A fitted model's guesses for real and hypothetical materials.

| Crystal | Symmetry | System | Method | Remark | Result |
|---|---|---|---|---|---|
| CuPdP | P4/nmm | - | ML-DFT-r2SCAN | - | Drude plasma frequency 5.35 eV |
| Y<sub>4</sub>ZnIn<sub>2</sub>GaIr<sub>2</sub> | Cmm2 | - | ML-DFT-r2SCAN | - | Drude plasma frequency 3.04 eV |
| film of RhIn on Ge (110) | - | - | ML-DFT-r2SCAN | - | interfacial energy 0.52 J/m2 |
| Fm-3m LiBr(110) on F-43m CdS(110) | - | - | ML-r²SCAN+rVV10 with HSE06 band edges | - | ΔE<sub>v</sub> (LiBr relative to CdS) -0.90 eV |
| AgBiNpS<sub>4</sub> | Imma | - | ML-DD-r²SCANH with spin-orbit coupling | - | predicted electronic band gap 1.55 eV |
| melt-quenched amorphous Nb<sub>2</sub>O<sub>5</sub>/Ta<sub>2</sub>O<sub>5</sub>-doped TiO<sub>2</sub> (4.8 mol% Nb<sub>2</sub>O<sub>5</sub> and 2.1 mol% Ta<sub>2</sub>O<sub>5</sub>) | - | - | ML-r²SCAN+rVV10 | a learned potential made the glass | mass density 4.23 g cm⁻³ |
| β-Al<sub>1.5</sub>Ga<sub>0.5</sub>O<sub>3</sub>–β-Al<sub>0.5</sub>In<sub>0.5</sub>GaO<sub>3</sub> heterointerface grown on β-Al<sub>0.25</sub>In<sub>0.25</sub>Ga<sub>1.5</sub>O<sub>3</sub>(010) | - | - | an ML model of a dielectric-dependent hybrid + spin-orbit coupling | this method failed a lab check | ΔE<sub>v</sub> (β-Al<sub>1.5</sub>Ga<sub>0.5</sub>O<sub>3</sub> relative to β-Al<sub>0.5</sub>In<sub>0.5</sub>GaO<sub>3</sub>) -0.32 eV |
| melt-quenched amorphous HfO<sub>2</sub>-TiO<sub>2</sub>-SiO<sub>2</sub> (17 mol% TiO<sub>2</sub> and 12 mol% SiO<sub>2</sub>, balance HfO<sub>2</sub>) | - | - | ML-r²SCAN with HSE06's shift | a learned potential made the glass; this method failed a lab check | predicted optical band gap E<sub>g</sub> from the Tauc plot 4.36 eV |
| Mg<sub>2</sub>PtSn (102) | P4/mmm | - | ML-DFT-r2SCAN | - | work function Φ 3.92 eV |
| orthorhombic YSi (111)/orthorhombic AlInN<sub>2</sub> (100) [wurtzite (11-20)] contact, fit 2 | - | - | ML-r²SCAN+rVV10 with HSE06 band edges | this method failed a lab check | n-SBH 0.50 eV |
| Hf(0001) on MgAl2O4(001) (spinel structure) | - | - | ML-r²SCAN+rVV10 with HSE06 band edges | - | n-SBH 2.32 eV |
| AuGa (210) | P2<sub>1</sub>3 | - | ML-DFT-r2SCAN | - | work function Φ 4.55 eV |
| melt-quenched amorphous SiO<sub>2</sub>-MgO-Ta<sub>2</sub>O<sub>5</sub> (26.7 mol% MgO and 2.6 mol% Ta<sub>2</sub>O<sub>5</sub>, balance SiO<sub>2</sub>) | - | - | ML-DFT-r2SCAN | a learned potential made the glass | predicted E<sub>g</sub> including tail states 4.24 eV |
| RbScCr<sub>2</sub>O<sub>8</sub> | P-3m1 | - | ML-DFT-HSE06 | - | ion-clamped dielectric constant 3.09 |
| TlSbPb<sub>2</sub>Se<sub>6</sub>S | C2/m | V<sub>Se</sub> | ML-DFT-HSE06 | further charges may be stable | acceptor ionization energy (-1/0) 0.74 eV |
| NdPmF<sub>6</sub> | P321 | V<sub>F</sub> | ML-r²SCAN with HSE06 band edges | further charges may be stable; 4f levels left out | charge-state transition level (0/+1) referenced to the VBM 7.68 eV |
| CsAlSi<sub>2</sub>As<sub>4</sub> | I-4 | temperature: 300 | ML-DFT-r2SCAN | - | isotope-pure κ<sub>ph</sub> at T = 300 K, averaged over directions (BTE, r2SCAN) 4.1 W/m-K |
| tetragonal Ta<sub>2</sub>Ni (110)/cubic MgO (100) stack | - | - | ML-r²SCAN+rVV10 | this method failed a lab check | interfacial work of separation 1.55 J/m2 |
| Ba<sub>3</sub>TiScO<sub>7</sub> | I4mm | V<sub>Ti</sub><sup>0</sup>, Ti-rich | ML-r²SCAN+U | - | ΔE<sub>f</sub> 12.43 eV |
| melt-quenched amorphous SiO<sub>2</sub>-HfO<sub>2</sub> (40 mol% HfO<sub>2</sub>, balance SiO<sub>2</sub>) | - | - | ML-r²SCAN+rVV10 | a learned potential made the glass | mass density 4.77 g cm⁻³ |
| amorphous Sn20Se80 | - | - | ML-r²SCAN+rVV10 | a learned potential made the glass | elastic modulus 15.8 GPa |
| Al12V8Fe9Co3 | Pm-3m | (111) surface | ML-DFT-r2SCAN | - | surface energy σ 2.51 J/m2 |
| AuCrVS<sub>4</sub> | P321 | - | ML-DFT-r2SCAN | - | Drude plasma frequency 0.69 eV |
| amorphous Ge63H37 at 1.927 g/cm³ | - | - | ML-r²SCAN+rVV10 | a learned potential made the glass | energy of formation from the elements 0.23 eV per atom |